# ML estimates for possibly hypothetical materials (not calculations)

formula, symmetry, method, remark, highest optical phonon frequency at Γ [cm^-1]
WSnSr₂O₆, P1̄, ML-r²SCAN, without LO-TO splitting, 796
Li3ZrCu2O2F8, P-1, ML-r²SCAN, without LO-TO splitting, 816
ordered CdTe₀.₇₅S₀.₂₅, Pmn2₁, ML-r2SCAN+rVV10, without LO-TO splitting, 263
ordered Sr₀.₅Ca₀.₅S, R3̄m, ML-r2SCAN+rVV10, without LO-TO splitting, 282
C₄H₁₂Cl₂FeO₄, P2₁/c, ML-r2SCAN+rVV10, without LO-TO splitting, 3469
SiMnO₃, I4₁/acd, ML-r2SCAN+U, without LO-TO splitting, 1073
TiScSbO₆, P312, ML-r2SCAN+U, without LO-TO splitting, 722
CdAl4As4S, P-3, ML-r²SCAN, without LO-TO splitting, 422